Neural-network predictions for possibly hypothetical materials (not first-principles results):

When N on S's site in YNb3S6 in P63/mcm is calculated with ML-HSE06 (remark: further charges may be stable), the transition level above valence band (+1/0) is 0.01 eV. We ran ML-r²SCAN+rVV10 with HSE06 band edges on an In-on-Se substitution in C2SeS2 in P2_1/c (remark: further charges may be stable) and found that its transition level above valence band (+1/0) is 0.59 eV. We ran ML-HSE06 on Ti on the W site in Ti5WO13 in P-1 (remark: further charges may be stable) and found that its transition level above valence band (+1/0) is 0.73 eV. We ran ML-r²SCAN with HSE06 band edges on a Sm-on-Sr substitution in SrWO4 in P4/nbm (remark: further charges may be stable; 4f levels left out) and found that its transition level above valence band (+1/0) is 4.37 eV.